Machine-learning estimates, not calculations

- hexagonal Ru2B3(10-11)/hexagonal TiB2(10-11): estimated r²SCAN+rVV10 interface separation energy 4.7 J/m2
- orthorhombic CaZrO3(100)/perovskite KMgH3(110): estimated r²SCAN+rVV10 interface separation energy 2 J/m2
- rhombohedral Bi(01-12)/monoclinic MgWO4(010): estimated r²SCAN+rVV10 (remark: this method failed a lab check: work of separation) interface separation energy 0.3 J/m2
- I4/mmm Dy2O2Te(101) on Fm-3m PbS(110): estimated r²SCAN+rVV10 interface separation energy 0.6 J/m2
- Pmmn Cu3Al(001) on Fm-3m Au(110): estimated r²SCAN+rVV10 interface separation energy 3.1 J/m2
- P-6m2 NbN(10-11) on Fm-3m KF(100): estimated r²SCAN+rVV10 (remark: this method failed a lab check: work of separation) interface separation energy 0.8 J/m2
- cubic TiW(110) [bcc (110)]/orthorhombic KAuO2(011): estimated r²SCAN+rVV10 (remark: this method failed a lab check: work of separation) interface separation energy 4.5 J/m2
- hexagonal VB2(10-12)/orthorhombic Ba3P4(010): estimated r²SCAN+rVV10 (remark: this method failed a lab check: work of separation) interface separation energy 2 J/m2
- cubic LiZn(111)/tetragonal HfO2(101): estimated r²SCAN+rVV10 (remark: this method failed a lab check: work of separation) interface separation energy 1.1 J/m2
- R-3m Al4C3(0001) on R-3 CaPtF6(01-12): estimated r²SCAN+rVV10 interface separation energy 1.2 J/m2
- P4/mbm Ta3B2(110) on Fm-3m Mg2Si(110): estimated r²SCAN+rVV10 (remark: this method failed a lab check: work of separation) interface separation energy 3.1 J/m2
- tetragonal TaAs(001)/orthorhombic PtSi(100): estimated r²SCAN+rVV10 interface separation energy 2.6 J/m2
- In(101)/Si-terminated caesium chloride-type RuSi(111) stack: estimated r²SCAN+rVV10 (remark: this method has passed no lab check, and failed one on pairs that react) work of interfacial separation per unit area 1.6 J/m2
- P63/mmc ZrNi3(10-11) on Pnma Co2Si(100): estimated r²SCAN+rVV10 interface separation energy 4.8 J/m2
- tetragonal Ta3B2(100)/bcc W(110): estimated r²SCAN+rVV10 interface separation energy 5.5 J/m2
- orthorhombic NiGe(001)/fluorite-type NiSi2(111): estimated r²SCAN+rVV10 interface separation energy 2.3 J/m2
- hexagonal Zr5Si3(10-10)/orthorhombic SrRuO3(100): estimated r²SCAN+rVV10 interface separation energy 4 J/m2
- Ba(110)/ζ-Fe2N-type Mo2C(110) stack: estimated r²SCAN+rVV10 (remark: this method has passed no lab check, and failed one on pairs that react) work of interfacial separation per unit area 2.1 J/m2
- rock-salt PaN(111)/cubic BaSnO3(100): estimated r²SCAN+rVV10 (remark: this method failed a lab check: work of separation) interface separation energy 5.1 J/m2
- trigonal NiTe2(0001)/α-Pa(101): estimated r²SCAN+rVV10 interface separation energy 2.4 J/m2
- orthorhombic W2C(111)/monoclinic InTaO4(11-1): estimated r²SCAN+rVV10 (remark: this method failed a lab check: work of separation) interface separation energy 2.4 J/m2
- Pm-3m HfRu(100) on Pnma Ni2Si(100): estimated r²SCAN+rVV10 interface separation energy 5.1 J/m2
- tetragonal Mo2B(101)/orthorhombic V2MoO8(010): estimated r²SCAN+rVV10 (remark: this method failed a lab check: work of separation) interface separation energy 3.3 J/m2
- L21 Co2MnAl(100)/antifluorite K2Te(110): estimated r²SCAN+rVV10 (remark: this method failed a lab check: work of separation) interface separation energy 0.9 J/m2
- P63/mcm Ti5Si3(10-10) on F-43m TbNiSb(110): estimated r²SCAN+rVV10 (remark: this method failed a lab check: work of separation) interface separation energy 2.9 J/m2
- Pm-3m Fe4N(100) on I4/mcm Ir3Si(101): estimated r²SCAN+rVV10 interface separation energy 5.1 J/m2
- cubic Mo3Si(111)/hexagonal AlN(0001)A: estimated r²SCAN+rVV10 (remark: this method failed a lab check: work of separation) interface separation energy 3.4 J/m2
- tetragonal SnO(001)/orthorhombic Zn2SnO4(001) [spinel (100)]: estimated r²SCAN+rVV10 interface separation energy 0.6 J/m2
- P63/mcm Hf5Ge3(10-10) on I4/mmm Pt2Si(112): estimated r²SCAN+rVV10 interface separation energy 4 J/m2
- fcc Al(100)/cubic YZn(111): estimated r²SCAN+rVV10 interface separation energy 2.4 J/m2
- orthorhombic Sb2S3(101)/orthorhombic LiC(101): estimated r²SCAN+rVV10 interface separation energy 0.4 J/m2
- AuCu3-type TmIn3(100)/β′-TaRu(111): estimated r²SCAN+rVV10 interface separation energy 3.5 J/m2